compound, symmetry, theory, remark, result
Rb₃Y₈ZnAs₃O₂₂, P2₁/c, ML-DFT-r2SCAN, -, r²SCAN bandgap excluding SOC 3.9 eV
hexagonal chlorapatite Ca₅(PO₄)₃Cl, -, ML-DFT-HSE06, -, electronic dipole polarizability 24 Å³ per formula unit
InOsO4, P21/c, ML-r2SCAN shifted to the HSE06 gap+SOC, -, threshold energy for direct absorption of 1 per micrometer 1.7 eV
interface between Ta(110) and W-terminated tungsten carbide-structured WC(0001), -, ML-r2SCAN+rVV10, this method failed a lab check, equilibrium contact angle 22 degrees
TiRu4Al5, P4/mmm, ML-DFT-r2SCAN, -, average acoustic velocity 4.3 km/s
Co₃GeSi₅, P3̄m1, ML-DFT-r2SCAN, -, total DOS at the Fermi energy 0.28 per eV per atom
ZrGaAl, Pnma, ML-DFT-r2SCAN, -, ρ_0λ product 46 ×10⁻¹⁶ Ω m²
Ta₂SnTe₆, C2/m, ML-r2SCAN+rVV10, -, Im ε_inter at ħω = 0.5 eV 24
Na₃BN₂, P2₁/c, ML-DFT-r2SCAN, -, effective LO phonon energy ħω_LO 48 meV
Hf2(CN2)N2, P-3m1, ML-DFT-HSE06, -, index of refraction (n) 2.3
Sr₆Mg₃Fe, P2₁/m, ML-DFT-r2SCAN, -, r.m.s. Fermi speed 2.3 ×10⁵ m/s
MgAg₂Te₆, R3̄, ML-r2SCAN+rVV10, -, magnetization M 0.00 μ_B/atom